Neural-network predictions for real and hypothetical materials (not first-principles results).

crystal & symmetry & system & method & remark & result \\
\hline
GeS & Pnma & Br on S's site & an ML model of the study of a defect (r²SCAN+rVV10, against HSE06's band edges) & further charges may be stable & formation energy of the defect with the Fermi level at mid-gap, under growth conditions that favour it 1.17 eV \\
YGaN$_{2}$ & Fdd2, #43 & $\mathrm{N_{i}}$, in the growth environment that most promotes this defect & ML-r²SCAN+rVV10 with HSE06 band edges & further charges may be stable & formation energy for E$_{F}$ in the middle of the band gap 2.75 eV \\
SiAg$_{8}$Te$_{4}$Se$_{2}$ & R3, #146 & $\mathrm{H_{i}}$ & an ML model of the study of a defect (r²SCAN, against HSE06's band edges) & further charges may be stable & formation energy of the defect with the Fermi level at mid-gap, under growth conditions that favour it 1.32 eV \\
MgV$_{4}$Si$_{2}$SO$_{8}$ & Pm, #6 & $\mathrm{Vac_{S}}$, in the growth environment that most promotes this defect & ML-r²SCAN with HSE06 band edges & further charges may be stable & formation energy for E$_{F}$ in the middle of the band gap 2.14 eV \\